Predictions of a model fitted to DFT for known or invented materials:

[ML-r2SCAN+rVV10] amorphous Si66Zr20B14 oxynitride with 16% N (remark: a learned potential made the glass): formation energy = -2.68 eV/atom
[ML-r2SCAN+rVV10] amorphous Al51Hf31Zr18 oxide (remark: a learned potential made the glass): formation energy = -3.48 eV/atom
[ML-r2SCAN+rVV10] amorphous As-Se (39 at.% Se, balance As) (remark: a learned potential made the glass): formation energy = 0.03 eV/atom
[ML-r2SCAN+rVV10] amorphous Si0.857C0.143:H (9 at.% H, mass density 2.190 g cm⁻³) (remark: a learned potential made the glass): formation energy = 0.27 eV/atom
[ML-r2SCAN+rVV10] amorphous Ta54N41H5 at 2.383 g/cm³ (remark: a learned potential made the glass): formation energy = -0.82 eV/atom
[ML-r2SCAN+rVV10] amorphous tin zinc hafnium gallium oxide (Zn/(Sn+Zn+Hf+Ga) = 0.32, Hf/(Sn+Zn+Hf+Ga) = 0.11, Ga/(Sn+Zn+Hf+Ga) = 0.08) (remark: a learned potential made the glass): formation energy = -1.97 eV/atom
[ML-r2SCAN+rVV10] amorphous Ge25Sn13Te33S29 (remark: a learned potential made the glass): formation energy = -0.14 eV/atom
[ML-r2SCAN+rVV10] amorphous aluminum hafnium magnesium oxide (Hf/(Al+Hf+Mg) = 0.36, Mg/(Al+Hf+Mg) = 0.27) (remark: a learned potential made the glass): formation energy = -3.37 eV/atom
[ML-r2SCAN+rVV10] amorphous aluminum phosphorus lanthanum oxide (P/(Al+P+La) = 0.37, La/(Al+P+La) = 0.03) (remark: a learned potential made the glass): formation energy = -2.94 eV/atom
[ML-r2SCAN+rVV10] amorphous zirconium silicon lanthanum aluminum oxide (Si/(Zr+Si+La+Al) = 0.25, La/(Zr+Si+La+Al) = 0.22, Al/(Zr+Si+La+Al) = 0.1) (remark: a learned potential made the glass): formation energy = -3.49 eV/atom
[ML-r2SCAN+rVV10] amorphous tantalum hafnium niobium oxide (Hf/(Ta+Hf+Nb) = 0.28, Nb/(Ta+Hf+Nb) = 0.07) (remark: a learned potential made the glass): formation energy = -3.19 eV/atom
[ML-DFT-r2SCAN] Zr-Au-La-Cu glass (25 at.% Au, 23 at.% La and 12 at.% Cu, balance Zr) (remark: a learned potential made the glass): formation energy = -0.31 eV/atom
[ML-r2SCAN+rVV10] amorphous Ta31Hf62H7 at 2.860 g/cm³ (remark: a learned potential made the glass): formation energy = 0.34 eV/atom
[ML-r2SCAN+rVV10] amorphous silicon titanium aluminum oxide (Ti/(Si+Ti+Al) = 0.36, Al/(Si+Ti+Al) = 0.07) (remark: a learned potential made the glass): formation energy = -3.07 eV/atom
[ML-r2SCAN+rVV10] amorphous C36Zn34Si18Sn12 oxide (remark: a learned potential made the glass): formation energy = -2.10 eV/atom
[ML-DFT-r2SCAN] Cu-Zr-Ni glass (11 at.% Zr and 10 at.% Ni, balance Cu) (remark: a learned potential made the glass): formation energy = -0.01 eV/atom